Formula, Space group, System, Theory, Remark, Result
LaZrNp3InAg3S11, "P-1, triclinic", -, ML-r²SCAN, -, conduction-band effective mass 1.25 m0
W2NiIr3, "Pmmm, orthorhombic", -, ML-r²SCAN, -, modulus of rigidity 173 GPa
BaAg2CuV2O8, "P-1, triclinic", -, ML-r2SCAN and HSE06, -, static k value 11.9
TiVNi3Pt3, C2, (210) surface, ML-r²SCAN, -, vacuum work function 4.75 eV
F-43m GaP(110) on P63/mmc MgMoN2(10-12), -, -, ML-r2SCAN+rVV10 with HSE06 band edges, -, valence band discontinuity ΔEv (positive if higher in GaP) -0.87 eV
Li7LaY2H8N8, "Cc, monoclinic", -, ML-r²SCAN, -, hole effective mass 3.00 m0
La2WMoSb2O12, "P21, monoclinic", -, ML-r²SCAN, -, electronic contribution to the dielectric constant from r2SCAN 4.14
HgGe3 (101), "P-4m2, tetragonal", -, ML-r2SCAN+rVV10, -, surface energy γ 0.69 J m-2
"Ba0.5Pb0.5HfO3/BaZrO3 heterojunction, strained to SrTiO3 (001)", -, -, an ML model of a dielectric-dependent hybrid + SOC, this method failed a lab check, valence band discontinuity ΔEv (positive if higher in Ba0.5Pb0.5HfO3) 0.92 eV
Bi2O2(SeO3), "Aem2, orthorhombic", point defect C(O), ML-HSE, further charges may be stable, acceptor level (0/-) above Ev 2.36 eV
Ba2Sr6Fe2SnPd2, "P1, triclinic", -, "ML-r2SCAN, quasi-harmonic to first order", -, mean linear thermal expansion coefficient at room temperature from r2SCAN 16.4 ppm/K
La6InTe3, P21/m, (10-3) surface, ML-r²SCAN, -, surface energy γ 0.67 J m-2
Ge3Bi4TeSe8, P-1, -, ML-r2SCAN+rVV10, without LO-TO splitting, maximum zone-center phonon frequency (no LO-TO splitting) 203 1/cm
a-Si21.1Al12.4Sr2.9O63.6, -, -, ML-r²SCAN, a learned potential made the glass, energy of formation (E_form) -3.03 eV atom⁻¹
CuAgH12C28N14, "P-1, triclinic", at 300 kelvin, ML-r2SCAN+rVV10, -, lattice thermal conductivity without isotope scattering 1.18 W m⁻¹ K⁻¹
Ag2TcF5, "P321, trigonal", -, ML-HSE, -, ε∞ 2.96
Sc4N2Te2S, "C2/m, monoclinic", -, ML-r²SCAN, -, conduction-band effective mass 0.83 m0
BaNa5ScSi2Te2O13, "P-1, triclinic", -, ML-r²SCAN, -, hole effective mass 4.3 m0
Ni4AgIn2, "Cmmm, orthorhombic", -, ML-r²SCAN, -, enthalpy of formation -0.02 eV atom⁻¹
Pt(100) contact to 1L-SnS2, -, -, ML-r2SCAN+rVV10 with HSE06 band edges, this method failed a lab check, barrier height ΦBn 0.40 eV
PdSn2O2(PO4), "C2/m, monoclinic", (13-2) facet, ML-r²SCAN, -, surface energy γ 0.50 J m-2
rutile RuO2(100) on cubic GaAs(110), -, -, ML-r2SCAN+rVV10, this method failed a lab check, interfacial work of separation 1.30 J m-2
K5RbPtSe2, "Pnma, orthorhombic", -, ML-r²SCAN, -, electronic contribution to the dielectric constant from r2SCAN 3.92
Pt, "Fm-3m, cubic", manganese dissolved at low concentration, ML-r²SCAN, -, heat of solution with respect to the pure elemental solute -2.15 eV